These calculated values have been blurred a little, so none is exact.

The approximate r²SCAN functional places the E_seg (relative to bulk Si0.5Ge0.5) for Na as an interstitial at the interface of Si0.5Ge0.5 on Si(001) (0.84×10¹⁴ per cm²) (remark: the alloy is an ordered stand-in) at 0.02 eV.
We consider P-3m1 SrZn2As2(0001) on P63/mmc MnTe(0001), for which the approximate r²SCAN+rVV10 with HSE06 band edges barrier height for holes going from SrZn2As2 to MnTe is about 1.03 eV.
The short answer is that the approximate r²SCAN Em in the (1 0 0) plane (upper bound) for Sn migration by the interstitial mechanism in Ga2O3 (C2/m, β-phase, charge +4) (remark: r2SCAN's barrier changed by +0.36 eV from the smaller supercell to the larger, so it may not be converged in the cell's size; In r2SCAN a form with the displaced host atom further from the guest, or the host further rearranged, lies up to 0.5 eV below the lowest compact form) is about 2.50 eV.
Based on approximate HSE, the energy difference ΔE (N site in the bulk-like region of GaN minus main interfacial site) for substitutional Se on the N site at the AlN/GaN(0001) interface (2.85×10¹⁴ per cm²) is estimated at 0.00 eV.
Approximate r²SCAN E_seg (relative to bulk Al0.25Ga0.75As) for interstitial F at the Al0.25Ga0.75As/GaAs(001) interface (1.56×10¹⁴ per cm²): about 0.0 eV.
Turning to a substitutional Sb impurity (As or P site) at the In0.5Ga0.5P/GaAs(001) interface (1.56×10¹⁴ per cm²), the approximate r²SCAN dopant energy in bulk In0.5Ga0.5P relative to bulk GaAs amounts to 0.1 eV.
The approximate r²SCAN with HSE06 band edges functional places the hole Schottky barrier for the 6H-SiC(000-1)–TaPd2 interface (remark: this method failed its lab check) at about 1.45 eV.
Q: What is the approximate HSE Eb (neutral pair from neutral constituents, positive if bound) for C on N's site next to Mg on B's site in h-BN (P63/mmc)? A: about 1.3 eV.
The approximate HSE data give the three-dimensional migration energy for interstitial antimony diffusion in BAs (F-43m, cubic, zinc-blende, q = +1) as about 2.88 eV.
The predicted migration energy (Em) parallel to [0 1 0] for Mo migration by the interstitial mechanism in Al2O3 (C2/m, θ-phase, charge +2, unpaired electrons: 2), using approximate HSE, is 1.11 eV.
Based on approximate r²SCAN, the solute-vacancy binding energy (positive when binding is favorable) for the manganese–vacancy pair moving on the rhodium sublattice in Rh (Fm-3m, cubic, fcc) is estimated at 0.0 eV.
In the case of the hydrogen-oxygen pair (H_i–O_i) in alpha-quartz SiO2 (P3_221, trigonal), the Eb (H_i⁺¹ + O_i⁻² ⇌ (H_i-O_i)⁻¹, positive if bound) from approximate PBE0 is 4.00 eV.
In the approximate HSE06 (Ansatz, unrelaxed, k points: 2) description of the Si/amorphous Co0.50Si0.50 interface (sample 1) with Ga in place of Si at site 2 of layer 1 (neighboring atoms: 3 Co and 4 Si), the change in n-type Schottky barrier height is 0.11 eV.
Next is Fm-3m HfN(100) on Fm-3m ThSe(100), where approximate r²SCAN+rVV10 puts the work of separation at 1.32 J m⁻².
For substitutional As on Ge or Si sites at the Si0.5Ge0.5/Si(111) interface (1.95×10¹⁴ per cm²) (remark: the alloy is an ordered stand-in), approximate r²SCAN gives the energy at the substitutional site in the sixth Si atomic layer relative to the main interface site as about 0.0 eV.
Result for the aluminum-phosphorus pair (Al_Zn–P_Te) in sphalerite ZnTe, approximate HSE level, Eb (neutral pair from neutral constituents, positive if bound): 2.16 eV.
Note that the approximate HSE06 + spin-orbit coupling barrier height for holes going from MgS to Cd0.625Mg0.375S for the junction between magnesium sulfide and Cd0.625Mg0.375S (substrate: GaAs(110)) is about -0.84 eV.
For the tetragonal palladium(II) selenide (001)/tetragonal calcium hydride bromide (001) interface, the work of separation expected from approximate r²SCAN+rVV10 is 0.10 J m⁻².
